Estimates, from a fitted model

# ML-estimated bandgap [electron volts]; ML-estimated thermal conductivity λ [W/(m K)]; ML-estimated Debye temperature [K]; ML-estimated hardness [GPa]
F7 Li1 Ti2 is 4.1 2.34 450 4.2
Cs1 Eu1 Pd1 S4 is 1.1 1.29 180 2.1
Ca3 Cl2 N3 is 3.0 3.52 340 2.3
Ba4 O6 Pd1 [R-3c] is 1.9 1.50 300 5.8
Cd0.69Co0.31S [P63mc] is 2.1 2.32 230 1.8
I2 Pd3 Se2 is 1.0 2.15 150 1.7
Te7Sb2Ge4 is 0.43 0.83 190 1.0
Ag2 In2 S6 Sn1 is 1.7 0.86 220 1.8
InAs0.51Sb0.49 [F-43m] is 0.15 8.8 220 3.1
Eu1 K1 S4 Ti1 is 1.2 1.29 220 2.0
CeZn0.99Mg0.01B5O10 is 4.1 5.9 690 14
PbCo1.7K0.3V2O8 is 1.7 1.84 350 4.9
CrMo2NaO8 is 2.4 2.07 370 5.3
Sr0.44Cu1.85Zn0.594SnHg0.066S4.1 is 1.4 1.19 290 2.8
S7 Sm4 is 2.4 1.82 310 3.5
Zn2SH2O6 is 5.6 2.20 410 3.7
Ga1.8Cu0.03S2.97 is 2.8 3.03 310 4.1
Rb0.3K2.7PrV2O8 is 3.5 1.70 320 2.9
K2Si0.3Ge3P2.7 is 1.5 2.24 260 3.0
BaCe0.3Pr0.7CuS3 is 1.8 0.85 270 2.8
Pr1.2Sm0.8TeO6 is 3.9 2.64 400 6.0
Mg3SeS6 is 2.7 2.48 380 3.4
FeLu1.9Nd0.1S4 is 1.6 2.03 270 3.6
Eu2 Ge2 Mn1 O7 is 2.7 2.76 350 5.8